Surrogate-model predictions for known or invented materials:

## C<sub>9</sub>H<sub>20</sub>Br<sub>5</sub>N in I-4
ML-r2SCAN+rVV10 results
modulus of elasticity in shear: 4.90 GPa

## Co<sub>16</sub>Ni<sub>15</sub>Pt in P4<sub>2</sub>/mnm
ML-r2SCAN results
modulus of elasticity in shear: 93 GPa